# Output of a DFT surrogate (not simulated directly)

ML-HSE run on BaSc₂Te₄ [Pnma, #62], substitutional potassium on the barium site (remark: further charges may be stable) finished: charge-state transition level (0/−1) referenced to the VBM = 0.01 eV
ML-HSE run on Zn₁₃InAsS₁₃ [R3, #146], arsenic vacancy (remark: further charges may be stable) finished: charge-state transition level (0/−1) referenced to the VBM = 1.80 eV
ML-r2SCAN with HSE06 band edges run on rhodium diphosphide [P2₁/c, #14], substitutional oxygen on the phosphorus site (remark: further charges may be stable) finished: charge-state transition level (0/−1) referenced to the VBM = 0.65 eV
ML-HSE run on SrSc2S4 [Pnma], Mg on Sc's site (remark: further charges may be stable) finished: charge-state transition level (0/−1) referenced to the VBM = 0.08 eV
ML-r2SCAN+rVV10 with HSE06 band edges run on spinel Y₂MgTe₄, magnesium antisite on the yttrium site (remark: further charges may be stable) finished: charge-state transition level (0/−1) referenced to the VBM = 0.13 eV
ML-r2SCAN with HSE06 band edges run on boron monophosphide [F4̄3m, #216], phosphorus antisite on the boron site (remark: further charges may be stable) finished: charge-state transition level (0/−1) referenced to the VBM = 2.13 eV
ML-HSE run on ordered AgAlTe₁.₅S₀.₅ [C2, #5], substitutional cobalt on the aluminum site (remark: further charges may be stable) finished: charge-state transition level (0/−1) referenced to the VBM = 0.18 eV
ML-DD-RSH-CAM run on LiGe₂N₃ [Cmc2₁, #36], substitutional zinc on the lithium site (remark: further charges may be stable) finished: charge-state transition level (0/−1) referenced to the VBM = 4.94 eV